# Predictions of a model fitted to DFT for known or invented materials (not first-principles results)

At the ML-DFT (r2SCAN) level, a (010)-oriented Zn3SeS2 surface in Cmc21 shows a surface formation energy of 0.44 J/m^2.
According to an ML model of the study of adsorption in HSE06 (starting from r2SCAN's structures), the (11-26) surface of Mg2Fe9Cu4 in R-3m has a CO adsorption energy (HSE06) of -1.86 eV.
At the ML-RPBE level, a (110)-oriented DyPd7Cu4 surface in P4/mmm shows a RPBE ΔE_ads(*H) of -0.49 eV.
According to ML-DFT (r2SCAN), Hf4Si3AsTe4 in Pmm2 has an electrical resistivity at 300 K of 17.8 μΩ cm.
At the ML-r2SCAN+rVV10 level, P42/nmc HfO2(100) on Fm-3m LiI(100), fit 2 (remark: this method failed a lab check) shows a work of separation (WoS) of 0.81 J/m^2.
At the ML-r2SCAN+rVV10 level, amorphous B22.4Al17.6O60 (remark: a learned potential made the glass) shows an E of 75 GPa.
At the ML-DFT (r2SCAN) level, the (20-1) surface of Ge11HfN16 in Pm shows a surface formation energy of 1.67 J/m^2.
According to ML-DFT (r2SCAN), Ca6Pb2Au2O15 in P-1 has a static k value of 15.4.
At the ML-DFT (r2SCAN) level, SrAl3Ge2 in C2/m shows a G of 32.3 GPa.
According to ML-DFT (r2SCAN), a single barium impurity atom in Pb in I41/amd has a ΔH_sol (elemental solute reference) of -1.52 eV.
According to ML-DFT (r2SCAN), V_Bi^{0} in BiTe2Se6 in C2/m (in the bismuth-rich limit) has a formation enthalpy of 2.09 eV.
According to ML-hybrid DFT (HSE06), a (20-1)-oriented ordered Mg0.5Cd0.5O surface in C2/c (from the bulk band edges) has a valence band maximum below the vacuum level of 5.75 eV.
At the ML-r2SCAN+rVV10 level, amorphous Si0.74N0.26:H (27 at.% H, ρ = 2.310 g/cm³) (remark: a learned potential made the glass) shows an E of 106 GPa.
According to ML-HSE06+SOC, the In0.25Ga0.75As0.25Sb0.75/AlAs1−xSbx (x = 0.5625) interface, coherently strained to (001)-oriented InP (remark: this method failed a lab check) has a valence band step from AlAs0.4375Sb0.5625 to In0.25Ga0.75As0.25Sb0.75 of 0.75 eV.
At the ML-DFT (r2SCAN) level, Mg3Al4In2C6 in Cmcm shows a r2SCAN-BTE orientationally averaged lattice thermal conductivity at 300 K in the isotopically pure limit of 5.3 W/m·K.
According to ML-r2SCAN+rVV10, a (112)-oriented AlVSiO6 surface in I-42d (from the bulk band edges) has a valence band maximum below the vacuum level of 8.67 eV.